Machine-learning estimates, not calculations

formula & functional & remark & ideal work of separation [J m⁻²] \\
\hline
Al(001) coating on CuAl2-type Ta$_{2}$Si(101) & estimated r2SCAN+rVV10 & this method has passed no lab check, and failed one on pairs that react & 3.16 \\
Pmmn Ag3Sn(021) on Cmcm ZrTe5(010) & estimated r2SCAN+rVV10 & - & 0.49 \\
cubic LuS(100)/cubic CoSi$_{2}$(111) & estimated r2SCAN+rVV10 & - & 1.99 \\
Pm-3m VRh3(111) on C2/m NbSb2(10-1) & estimated r2SCAN+rVV10 & - & 2.63 \\
cubic NaCl(100)/hexagonal BaAgP(10$\bar{1}$0) & estimated r2SCAN+rVV10 & - & 0.3 \\
I-42d ZnSnP2(100) on I4/mmm Sr3Ti2O7(001) & estimated r2SCAN+rVV10 & - & 0.51 \\
rhombohedral Ti$_{8}$C$_{5}$(01$\bar{1}$2)/δ-NbN(100) & estimated r2SCAN+rVV10 & - & 4.51 \\
Im-3m V(110) on C2/m TaTe2(20-1) & estimated r2SCAN+rVV10 & - & 1.97 \\
fcc Ni(111)/hexagonal Y$_{5}$Ge$_{3}$(10$\bar{1}$0) & estimated r2SCAN+rVV10 & - & 3.48 \\
hexagonal Zn(10$\bar{1}$0)/hexagonal PdTe(10$\bar{1}$0) & estimated r2SCAN+rVV10 & - & 0.74 \\
cubic ZnSe(100)/cubic ScF$_{3}$(100) & estimated r2SCAN+rVV10 & - & 0.87 \\
FeB-type ZrGe(010)/cubic BaO(100) & estimated r2SCAN+rVV10 & this method failed a lab check: work of separation & 0.99 \\